Values estimated by a neural network for materials that may not exist (not first-principles results)

rhombohedral Ni₄O₅ [R3̄m] by ML-r2SCAN+U => effective hole mass 2.07 mₑ
HfSe2 [P-3m1], interstitial Li by ML-r2SCAN+rVV10 with HSE06 band edges (remark: further charges may be stable) => ε(+1/0) − Ev 1.15 eV
trigonal Mo₇Nb₈N₉ [P3̄m1] by ML-r2SCAN => estimated band gap 0.00 eV
Sr2ZnN2 [I4/mmm], interstitial Sr, in the growth that favours it most by ML-r2SCAN with HSE06 band edges (remark: further charges may be stable) => defect formation energy E^f for a mid-gap Fermi level 3.09 eV
rhombohedral PdCrSr₂ [R3m], neutral Sr vacancy defect, at the Sr-rich extreme by ML-r2SCAN => formation energy E_f 1.77 eV
hexagonal AuMn(101̄0) [P6₃/mmc] by ML-r2SCAN => E_surf 1.18 J m⁻²
Ba0.5Pb0.5TiO3/CaZrO3 on Ba0.5Pb0.5SnO3(001) by an ML model of a dielectric-dependent hybrid + spin-orbit coupling (remark: this method failed a lab check) => ΔEc (CaZrO₃ relative to Ba₀.₅Pb₀.₅TiO₃) 2.27 eV
orthorhombic TaCuK₂S₄ [Fddd] by ML-HSE06 => estimated band gap 3.33 eV
amorphous (ZrO₂)₀.₄₄(TiO₂)₀.₃₆(HfO₂)₀.₂ by ML-r2SCAN+rVV10 (remark: a learned potential made the glass) => formation energy per atom (E_form) -3.55 eV atom⁻¹
orthorhombic Au₆In₂LaSr₃Ba₂(0 0 1) [Immm] by ML-r2SCAN => vacuum work function 2.18 eV
Y₅Si₃/Cd₂SeTe (110) contact by ML-r2SCAN => interface energy per unit area -1.20 J m⁻²
Re (0001)/LiGaO₂ (010) interface by ML-r2SCAN+rVV10 with HSE06 band edges => ΦBn 1.39 eV
monoclinic GeIrSe [P2₁/c] by ML-r2SCAN => high-frequency dielectric constant ε∞ (r2SCAN) 16.8
tetragonal AlInP₂ (001) [zincblende (100)] with a rhombohedral GeSb₂Te₄ (0001) overlayer by ML-r2SCAN+rVV10 with HSE06 band edges => ΔEv (GeSb₂Te₄ relative to AlInP₂) 0.14 eV
amorphous Si91Sr9 oxynitride with 62% N by ML-r2SCAN+rVV10 (remark: a learned potential made the glass) => elastic modulus 160 GPa
cubic SnIrMg₂(3 3 1) [F4̄3m] by ML-r2SCAN => E_surf 0.88 J m⁻²